Surrogate-model predictions

Calculations on the tellurium–magnesium complex (TeO–MgZn) in B4 zinc oxide with ML-HSE06 (remark: shallow levels aren't counted) yield a transition level ε(+/0) measured from the VBM of 0.56 eV.

Calculations on Ag on Si's site next to interstitial Mn in diamond cubic Si [Fd-3m] with ML-estimated HSE06 (remark: shallow levels aren't counted) yield a transition level ε(2+/+) measured from the VBM of 0.09 eV.

Calculations on Mn on Zr's site next to interstitial N in monoclinic ZrO2 [P21/c] with surrogate HSE06 yield a binding energy (energy cost of separating the pair) for ($\mathrm{Mn_{Zr}}$–$\mathrm{N_{i}}$)$^{•}$ formed from $\mathrm{Mn_{Zr}}$′ + $\mathrm{N_{i}}^{••}$ of 1.4 eV.

Calculations on the tellurium–indium complex (TeO–InAl) in theta-alumina with estimated HSE06 yield a binding energy (energy cost of separating the pair) for neutral pair from neutral constituents of 0.25 eV.